Estimates for ideal, clean interfaces

Within estimated r²SCAN+rVV10, a film of NaCl-type InTe(111) on orthorhombic MgB4(100) (remark: this method failed a lab check: work of separation) is found to have a work per unit area to separate the interface into two free surfaces of 0.79 J/m^2.
Within estimated r²SCAN+rVV10, a film of hexagonal Hf2S(10-12) on cubic TiN(100) is found to have a work per unit area to separate the interface into two free surfaces of 2.19 J/m^2.
Pd(111)/Bi2O3(−101) was studied in estimated r²SCAN+rVV10 (remark: this method failed a lab check: a work of adhesion's change between two substrates), where its reversible work per unit area to separate the interface into two free surfaces equals 1.2 J/m^2.
a film of hexagonal MoN(10-11) on orthorhombic Ir2Si(001) was studied in estimated r²SCAN+rVV10, where its work per unit area to separate the interface into two free surfaces equals 3.35 J/m^2.
La(001) on W5Si3(101) (W5Si3 structure) was studied in estimated r²SCAN+rVV10 (remark: this method has passed no lab check, and failed one on pairs that react), where its reversible work per unit area to separate the interface into two free surfaces equals 3.29 J/m^2.
a film of pyrite CuS2(100) on tetragonal SnF4(001) was studied in estimated r²SCAN+rVV10 (remark: this method failed a lab check: work of separation), where its work per unit area to separate the interface into two free surfaces equals 0.36 J/m^2.
Mg(0001)/MoN(10−11) was studied in estimated r²SCAN+rVV10 (remark: this method has passed no lab check, and failed one on pairs that react), where its reversible work per unit area to separate the interface into two free surfaces equals 2.39 J/m^2.
Within estimated r²SCAN+rVV10, a film of orthorhombic Ni2Si(001) on cubic BaF2(110) (remark: this method failed a lab check: work of separation) is found to have a work per unit area to separate the interface into two free surfaces of 0.7 J/m^2.